magnesium aluminum oxide (Mg3Al2O7) (space group Cmc2_1), (100) surface, from the bulk band edges; ML-r2SCAN+U; valence band maximum below the vacuum level 5.57 eV
barium cobalt oxide (Ba5Co5O14) (space group P-3m1); ML-r2SCAN+rVV10; estimated electronic band gap 0.33 eV
Pb3Ta–HfO2 interface; ML-DFT (r2SCAN) (remark: a learned potential made the glass; this method failed a lab check); effective work function 4.14 eV
Bi (space group R-3m), dilute Si solute; ML-r2SCAN+rVV10; impurity solution energy relative to its pure element 1.23 eV